Machine-learning estimates, not calculations

Within ML-estimated HSE06, the Mo_Al substitutional defect directly beside the Ti_Al substitutional defect in θ-Al2O3 is found to have a binding energy with the Fermi level at the valence band's top of -1.53 eV.